| compound | symmetry | functional | result |
|---|---|---|---|
| zirconium sulfide Zr2S | P4/nmm | ML-r²SCAN+rVV10 | reflectance (633 nm) 52 % |
| Pd8Pb intermetallic | R-3m | ML-r2SCAN | cohesive energy 4.1 eV/atom |
| Hf3MgSc6Al6Pt11 | Fmm2 | ML-r2SCAN | interband ε2 (0.75 eV) 38 |
| CsPb5Cl11 | C2/m | ML-r²SCAN+rVV10 and r²SCAN | strongest infrared line's intensity 857 km/mol |
| C13Tl10Br2FNO | P-1 | ML-r2SCAN | r2SCAN gap without the coupling 1.1 eV |
| C13H22O2 | Cc | ML-r²SCAN+rVV10 shifted to the HSE06 gap | onset of direct absorption at 1 per μm 5.8 eV |
| BaAg6Ti2 intermetallic | P4/mmm | ML-r2SCAN | universal anisotropy index 1.6 |
| barium calcium arsenide BaCa2As2 | P4/mmm | ML-r²SCAN+rVV10 | mean phonon frequency 132 cm-1 |